Estimates for ideal, clean interfaces

surrogate r2SCAN+rVV10 gives delafossite CuCrO2 (1-102) on an orthorhombic As2O5 (100) substrate an ideal work of separation (W_sep) of 1.5 J/m². surrogate r2SCAN+rVV10 predicts that R-3c LaAlO3(0001) on Pnnm RuAs2(010) has an ideal work of separation (W_sep) of 1 J/m². surrogate r2SCAN+rVV10 predicts that orthorhombic CoB (110) on a rhombohedral RbLuS2 (10-14) substrate (remark: this method failed a lab check: work of separation) has an ideal work of separation (W_sep) of 1.3 J/m². surrogate r2SCAN+rVV10 predicts that orthorhombic TiSi (110) on a cubic LiCl (100) substrate (remark: this method failed a lab check: work of separation) has an ideal work of separation (W_sep) of 0.4 J/m². surrogate r2SCAN+rVV10 gives tetragonal MgSiAs2 (101) on a cubic CuI (100) substrate an ideal work of separation (W_sep) of 0.7 J/m². surrogate r2SCAN+rVV10 predicts that hexagonal NbSi2 (10-11) on a tetragonal CoPt (100) substrate has an ideal work of separation (W_sep) of 4.5 J/m². surrogate r2SCAN+rVV10 gives CuAu (101)/SnO2-terminated BaSnO3 (001) (cubic perovskite structure) (remark: this method failed a lab check: a work of adhesion's change between two substrates) a separation work of 1.4 J/m². surrogate r2SCAN+rVV10 gives P63/mmc MoSe2(0001) on Pnma LaRhO3(110) an ideal work of separation (W_sep) of 0.7 J/m².